Learned estimates of DFT results for known or invented materials (not simulated directly).

Crystal & Space group & System & Method & Remark & Result \\
\hline
RbTiIO₆ & P312 & - & ML-DFT-HSE06 & - & ε(0) 9.4 \\
amorphous As33S67 & - & - & ML-r2SCAN+D3 & a learned potential made the glass & estimated Eg excluding tail states 2.14 eV \\
Li8Mg48Sc7GaO64 & I4/mmm & - & ML-DFT-r2SCAN & - & shear elastic modulus 120 GPa \\
Gd₂Bi₄S₉ & I4/m & - & ML-DFT-HSE06 & - & estimated band-gap energy 1.89 eV \\
α-In₂Se₃ monolayer (tetrahedral In down) contacted by As(0001) & - & - & ML-r2SCAN+rVV10 with HSE06 band edges & this method failed a lab check & φBn 0.57 eV \\
Na₂S(110) grown on Ba₂NF(0001) & - & - & ML-r2SCAN+rVV10 & this method failed a lab check & W_sep 0.65 J/m^2 \\
Co₄Zn₅ & I4/mmm & - & ML-DFT-r2SCAN & - & enthalpy of formation -0.01 eV per atom \\
film of Al₃Sc(111) on YPO₄(100) (zircon structure) & - & - & ML-r2SCAN+rVV10 with HSE06 band edges & - & φBn 3.04 eV \\
melt-quenched amorphous Y₀.₅₅N₀.₃₆O₀.₀₉ (mass density 2.537 g cm⁻³) & - & - & ML-r2SCAN+rVV10 & a learned potential made the glass & ΔE_form -1.83 eV per atom \\
amorphous As34Sb6Se60 & - & - & ML-r2SCAN+D3 & a learned potential made the glass & energy of formation per atom -0.04 eV per atom \\
YMgAl₂Zn₃Au₃ & P1 & Va_Y⁰ defect, yttrium chemical potential at its upper limit & ML-DFT-r2SCAN & - & energy of formation 3.27 eV \\
amorphous La0.8Zr0.2O1.6 on InAs & - & - & ML-r2SCAN with hybrid band edges & a learned potential made the glass; this method failed a lab check & conduction band offset (CBO, La₀.₈Zr₀.₂O₁.₆ minus InAs) 3.35 eV \\
melt-quenched amorphous B₀.₇₆Na₀.₁₄Hf₀.₁Ox & - & - & ML-r2SCAN+rVV10 & a learned potential made the glass & ΔE_form -2.68 eV per atom \\
K3Ga3As4 & Pnna & - & ML-DFT-HSE06 & - & estimated band-gap energy 1.45 eV \\
Ag2CdSiSe4 & Pmn21 & (010) surface & ML-DFT-r2SCAN & - & ionisation energy 5.41 eV \\
melt-quenched amorphous Si₀.₄₂Bi₀.₂₈Ba₀.₂Nb₀.₁O₁.₇₁ & - & - & ML-r2SCAN with HSE06's shift & a learned potential made the glass; this method failed a lab check & estimated Tauc gap 4.15 eV \\